ML-HSE06 hybrid DFT predicts that manganese tellurite (P21/c, monoclinic) has an electronic permittivity of 3.88.
ML-r2SCAN+D3 predicts that amorphous Ge–Si–Sb–Te–S (49 at.% Ge, 17 at.% Si, 4 at.% Sb, 21 at.% Te and 9 at.% S) (remark: a learned potential made the glass) has an estimated gap without tail states of 1.19 eV.
ML-HSE06 hybrid DFT gives Sm2GaTaO7 (Imma, orthorhombic) (remark: 4f levels left out) an estimated band gap of 4.93 eV.
ML-r2SCAN+U predicts that Lu2NiTiO6 (R-3, rhombohedral) has a mean electron mass of 5.7 electron masses.
ML-r2SCAN meta-GGA gives a neutral missing N atom (V_N) in Hf4FeN2 (P-4, tetragonal) (N-rich) a defect formation energy of 4.15 eV.
ML-r2SCAN meta-GGA predicts that K2TeF6 (P63mc) has a hole mass of 6.8 m_e.
ML-r2SCAN meta-GGA predicts that Cr3Pt8W3 (P-6m2, hexagonal) has an energy of formation of -0.27 eV per atom.
ML-r2SCAN meta-GGA predicts that Fe in the Cu matrix (T = 400 K) has a free energy of segregation to grain boundaries of -0.16 eV.
ML-r2SCAN meta-GGA gives the (110) surface of TiCo4Al (F-43m) a surface energy of 2.39 J/m².
ML-r2SCAN meta-GGA predicts that a neutral Ba vacancy in BaZr(PO4)2 (C2/m) (Ba-rich) has a defect formation energy of 12.09 eV.
ML-r2SCAN meta-GGA gives K2AgBi (Cmcm, orthorhombic) an electronic permittivity of 7.60.
ML-r2SCAN meta-GGA predicts that Nb2RuPt (P4/mmm, tetragonal) has an energy of formation of -0.47 eV per atom.